Output of a DFT surrogate for possibly hypothetical materials:

We ran ML-r²SCAN on amorphous FeSiB (atomic ratio Fe:Si:B = 61:5:34) (remark: a learned potential made the glass) and found that its formation energy is -0.05 eV/atom.

When H at an interstitial site in Ca1 O3 Zr1 in Pnma, #62 is calculated with an ML model of the study of a defect (r²SCAN, against HSE06's band edges) (remark: further charges may be stable), the defect's formation energy in mid-gap, under the growth that favours it is 0.75 eV.

We ran an ML model of a dielectric-dependent hybrid+SOC on YAl0.5In0.5O3/Y0.5Bi0.5ScO3, coherently strained to (001)-oriented LaInO3 (remark: this method failed a lab check) and found that its hole barrier from the first layer into the second is -0.75 eV.

We ran ML-r²SCAN+rVV10 on NbIrTe4 in bilayer form (remark: this method failed a lab check) and found that its work of separation is 0.364 J/m².

We ran ML-r²SCAN+rVV10 on amorphous Ge–Hf–B–Al–O–N (25.2 at.% Ge, 10.5 at.% Hf, 1.9 at.% B, 1.2 at.% Al, 31.2 at.% O and 30 at.% N) (remark: a learned potential made the glass) and found that its density is 6.05 g/cm³.

We ran ML-r²SCAN on Mg4MoB5 in I4/m and found that its shear modulus is 77 GPa.

We ran ML-r²SCAN+rVV10 with HSE06 band edges on cubic AlAs(110) on a B3 AlSb(110) substrate, lattice match 2 and found that its valence offset (film less substrate) is -0.61 eV.

When SiPHO3 in bilayer form is calculated with ML-r²SCAN+rVV10 (remark: this method failed a lab check), the work of separation is 0.196 J/m².

We ran ML-HSE06+SOC on Al0.625Ga0.375N/In0.3125Al0.625Ga0.0625N, coherently strained to (0001)-oriented GaN (remark: this method failed a lab check) and found that its hole barrier from the first layer into the second is -0.38 eV.

We ran ML-r²SCAN with HSE06 band edges on a Ga atom occupying a Cd lattice site in Cd2 P4 Si1 Sn1 in I-4, #82 (remark: further charges may be stable) and found that its transition level above valence band (+1/0) is 1.89 eV.

We ran ML-r²SCAN on Nb3Tl on amorphous SiO2 (remark: a learned potential made the glass; this method failed a lab check) and found that its effective work function is 4.06 eV.

When Ag3 Al1 Mg4 in Im-3m, #229 is calculated with ML-r²SCAN, the bulk modulus is 67 GPa.